Estimates, from a fitted model

For each compound: ML-estimated band-gap energy [eV]; ML-estimated modulus of rigidity [GPa]
SmZrPN₄: 2.81 85
Cs₄(IrSe₅)₃: 1.29 11.4
BeSiAs₂: 1.70 60
Rb₀.₀₃Na₁.₉₇In₂SiS₆: 3.29 12.3
strontium niobium neodymium oxide Sr₂NbNdO₆: 3.88 63
terbium(III) telluride: 0.76 27.5
Cs3SiSe3: 3.02 7.5
monoclinic Sr₂Se₁₇P₆ (P2₁, #4): 2.15 10.3
AsCu₂BiO₆: 2.39 33.3
H₃WClO₄: 4.15 12.6
Y0.97Ce0.03FeO3: 2.09 84
tantalum nickel telluride Ta₂NiTe₅: 0.06 18.7
MgSiN1.8C0.2Yb0.02O0.03: 4.84 105
Zn₀.₅₅S₀.₄₇Ga₀.₅₃P₀.₄₅: 2.50 42.3
orthorhombic CsBaSbSe₄ (Pnma, #62): 1.91 8.4
Y(AlS₂)₃: 3.17 28.6
H₄Te₅MoNFO₃: 1.82 11.8
Sn₀.₉₉₇Se₀.₉O₀.₁: 0.86 18.5
terbium thallium sulfide TbTlS₂: 1.98 26.6
Na₇P₃PbS₁₂: 2.73 13.0
SiVS₃: 1.42 28.7
C₀.₉₉N₀.₀₁: 4.60 435
magnesium zirconium indium selenide Mg₃ZrIn₆Se₁₄: 1.78 17.2
Gd0.95Eu0.05H3O3: 5.68 31.7